Properties predicted by machine learning for possibly hypothetical materials (not first-principles results):

Calculations on 2L-NaBr(H$_2$O)$_2$ with ML-r2SCAN+rVV10 (remark: this method failed a lab check) yield an interlayer separation energy of 0.39 J/m^2.
With ML-r2SCAN+rVV10 with HSE06 band edges, we obtain for a β-Zr$_2$N$_2$S(0001)/scheelite-type SrZnF$_4$(001) heterostructure a valence band offset E$_v$(Zr$_2$N$_2$S) − E$_v$(SrZnF$_4$) of 4.7 eV.